Estimates for ideal, clean interfaces

ML-estimated r2SCAN+rVV10 run on P4/nmm BiOF(001) on Fm-3m CrN(100) finished: work of separation W_sep = 1.04 J/m²
ML-estimated r2SCAN+rVV10 run on Ru₂Si(100)/ZrGe(001) finished: work of separation W_sep = 4.64 J/m²
ML-estimated r2SCAN+rVV10 run on PdSb₂(110)/SnO₂(100) (remark: this method failed a lab check: work of separation) finished: work of separation W_sep = 1.02 J/m²
ML-estimated r2SCAN+rVV10 run on Sn(110)/NbSi₂(0001) finished: work of separation W_sep = 1.97 J/m²
ML-estimated r2SCAN+rVV10 run on Lu₂Si₂O₇(110)/NaRhO₂(101̄4) finished: work of separation W_sep = 1.25 J/m²
ML-estimated r2SCAN+rVV10 run on LaRh₂(111)/CoGa(111) finished: work of separation W_sep = 3.12 J/m²
ML-estimated r2SCAN+rVV10 run on HoRh(110)/Pd(111) finished: work of separation W_sep = 3.84 J/m²
ML-estimated r2SCAN+rVV10 run on SrSn(001)/Ga₂Se₃(010) (remark: this method failed a lab check: work of separation) finished: work of separation W_sep = 1.11 J/m²
ML-estimated r2SCAN+rVV10 run on Pm-3m NdZn(110) on P42/mnm V8N(100) finished: work of separation W_sep = 3.27 J/m²
ML-estimated r2SCAN+rVV10 run on Ni₂Si(101)/Al(111) finished: work of separation W_sep = 3.23 J/m²
ML-estimated r2SCAN+rVV10 run on PdGa(110)/NaCl(110) (remark: this method failed a lab check: work of separation) finished: work of separation W_sep = 0.47 J/m²
ML-estimated r2SCAN+rVV10 run on Sr(001) on a V-terminated SrVO₃(001) (cubic perovskite type) substrate (remark: this method has passed no lab check, and failed one on pairs that react) finished: work of separation W_sep = 2.47 J/m²
ML-estimated r2SCAN+rVV10 run on Cu₃Al(001)/AlGaN₂(110) [wurtzite (10-10)] (remark: this method failed a lab check: work of separation) finished: work of separation W_sep = 2.22 J/m²
ML-estimated r2SCAN+rVV10 run on AuSn₄(110)/Zr(101̄0) finished: work of separation W_sep = 2.8 J/m²
ML-estimated r2SCAN+rVV10 run on I4/mmm TaNi2(001) on P-3m1 MgCl2(0001) (remark: this method failed a lab check: work of separation) finished: work of separation W_sep = 0.4 J/m²
ML-estimated r2SCAN+rVV10 run on CoAl(110)/Si(110) (remark: this method failed a lab check: work of separation) finished: work of separation W_sep = 3.31 J/m²